Estimates for ideal, clean interfaces

## Pm-3m Ti3AlC(110) on R-3c IrF3(10-14)
ML-estimated r2SCAN+rVV10 results
remark: this method failed a lab check: work of separation
separation work: 5.87 J/m²

## Cr$_3$C(011) with a SrNbO$_3$(101) overlayer
ML-estimated r2SCAN+rVV10 results
separation work: 3.47 J/m²

## R3m GeTe(11-20) on Pnma GdGaO3(001)
ML-estimated r2SCAN+rVV10 results
separation work: 0.62 J/m²

## Cu$_6$Sn$_5$(100) with a V$_2$C(110) overlayer
ML-estimated r2SCAN+rVV10 results
separation work: 3.62 J/m²

## Cmcm ZrSi(010) on Pm-3m ScRh3(100)
ML-estimated r2SCAN+rVV10 results
separation work: 6.23 J/m²

## PtGe$_2$(101) with a Nb$_3$B$_2$(100) overlayer
ML-estimated r2SCAN+rVV10 results
separation work: 3.73 J/m²

## Fe(110) deposited on fluorite-structured CoSi$_2$(110)
ML-estimated r2SCAN+rVV10 results
remark: this method has passed no lab check, and failed one on pairs that react
ideal work of separation (W$_{sep}$): 4.02 J/m²

## MnPd(110) with a Sc$_5$Si$_3$(10$\bar{1}$0) overlayer
ML-estimated r2SCAN+rVV10 results
separation work: 3.09 J/m²

## CoSn(0001) with a PdSb$_2$(111) overlayer
ML-estimated r2SCAN+rVV10 results
separation work: 2.75 J/m²

## Cu$_3$TaSe$_4$(100) with a Cu$_2$HgGeS$_4$(001) overlayer
ML-estimated r2SCAN+rVV10 results
separation work: 0.71 J/m²

## Co$_2$B(110) with a Tb(0001) overlayer
ML-estimated r2SCAN+rVV10 results
separation work: 4.38 J/m²

## Fe$_4$N(111) with a V$_3$S(101) overlayer
ML-estimated r2SCAN+rVV10 results
separation work: 4.23 J/m²

## Al(100) with a NiGe(001) overlayer
ML-estimated r2SCAN+rVV10 results
separation work: 2.27 J/m²

## Pnma SrRuO3(100) on Fm-3m InTe(111)
ML-estimated r2SCAN+rVV10 results
separation work: 1.5 J/m²

## In$_4$Te$_3$(010) with a Cr(110) overlayer
ML-estimated r2SCAN+rVV10 results
remark: this method failed a lab check: work of separation
separation work: 1.46 J/m²

## Mo(110) deposited on BN(0001) (layered boron nitride type)
ML-estimated r2SCAN+rVV10 results
remark: this method failed its lab check
ideal work of separation (W$_{sep}$): 1.04 J/m²

## Xe(111) with a TaO$_2$(110) overlayer
ML-estimated r2SCAN+rVV10 results
remark: this method failed a lab check: work of separation
separation work: 0.29 J/m²

## LiGa(111) with a HoTl(100) overlayer
ML-estimated r2SCAN+rVV10 results
separation work: 1.75 J/m²

## Bi$_2$Ir$_2$O$_7$(111) with a LaNi$_2$(100) overlayer
ML-estimated r2SCAN+rVV10 results
separation work: 3.44 J/m²

## TiS$_2$(0001) with a NdSe(100) overlayer
ML-estimated r2SCAN+rVV10 results
remark: this method failed a lab check: work of separation
separation work: 1.6 J/m²

## Ti(10$\bar{1}$0) with a NiSb(0001) overlayer
ML-estimated r2SCAN+rVV10 results
separation work: 4.57 J/m²

## BaMoO$_3$(110) with a NiGe(101) overlayer
ML-estimated r2SCAN+rVV10 results
separation work: 1.33 J/m²

## NaMgF$_3$(001) with a ZnTe(110) overlayer
ML-estimated r2SCAN+rVV10 results
separation work: 0.27 J/m²

## CuInSe$_2$(101) with a MoO$_3$(100) overlayer
ML-estimated r2SCAN+rVV10 results
separation work: 0.27 J/m²

## Mg$_3$NF$_3$(100) with a ThNi$_2$(10$\bar{1}$1) overlayer
ML-estimated r2SCAN+rVV10 results
remark: this method failed a lab check: work of separation
separation work: 1.2 J/m²

## P21/c MoO2(10-1) on Pnma K2SO4(001)
ML-estimated r2SCAN+rVV10 results
remark: this method failed a lab check: work of separation
separation work: 0.27 J/m²

## Rh(100) with a ZrSi$_2$(001) overlayer
ML-estimated r2SCAN+rVV10 results
separation work: 5.14 J/m²

## Au(111) with an YAg(111) overlayer
ML-estimated r2SCAN+rVV10 results
separation work: 3.21 J/m²

## Pnnm Pd2B(010) on Pnnm NiSb2(010)
ML-estimated r2SCAN+rVV10 results
separation work: 1.77 J/m²

## Hf(0001) deposited on wurtzite-structured BeO(11$\bar{2}$0)
ML-estimated r2SCAN+rVV10 results
remark: this method failed a lab check: a work of adhesion's change between two substrates
ideal work of separation (W$_{sep}$): 1.22 J/m²

## CdTe(100) with a CaSe(100) overlayer
ML-estimated r2SCAN+rVV10 results
separation work: 0.38 J/m²

## SrS(100) with a Cu$_3$Au(100) overlayer
ML-estimated r2SCAN+rVV10 results
remark: this method failed a lab check: work of separation
separation work: 1.06 J/m²